Calculated results with some random noise added

monoclinic hafnium oxide, S_O–Ta_Hf pair | approximate HSE06 hybrid DFT (remark: a level of S_O–Ta_Hf may be missing) | pair binding energy (S_O× + Ta_Hf• ⇌ (S_O-Ta_Hf)•, isolated defects minus complex) 0.37 eV
β-gallium oxide, Ge_Ga–Hf_Ga pair | approximate HSE06 hybrid DFT | pair binding energy (neutral pair from neutral constituents, isolated defects minus complex) -0.55 eV
aluminum nitride (AlN), Mg_Al–Mg_Al pair | approximate HSE06 hybrid DFT | pair binding energy (Mg_Al′ + Mg_Al× ⇌ (Mg_Al-Mg_Al)′, isolated defects minus complex) -0.21 eV
baddeleyite (zirconia), Ti_Zr–Vac_Zr pair | approximate HSE06 hybrid DFT (remark: Ti_Zr–v_Zr can rearrange into a lower defect; v_Zr can rearrange into a lower defect) | pair binding energy (Ti_Zr× + Vac_Zr′′′′ ⇌ (Ti_Zr-Vac_Zr)′′′′, isolated defects minus complex) 0.23 eV
silicon (Si), Ga_Si–N_Si pair | approximate HSE06 hybrid DFT | pair binding energy (EF at the CBM, isolated defects minus complex) 0.26 eV
4H-silicon carbide, As_Si–B_C pair | approximate HSE06 hybrid DFT | pair binding energy (As_Si• + B_C× ⇌ (As_Si-B_C)•, isolated defects minus complex) 0.45 eV